A fitted model's guesses for materials that may not exist:

glassy (HfO2)0.788(Y2O3)0.152(B2O3)0.061 was studied in ML-r2SCAN+rVV10 (remark: a learned potential made the glass), where its energy of formation ΔEf equals -3.68 eV per atom.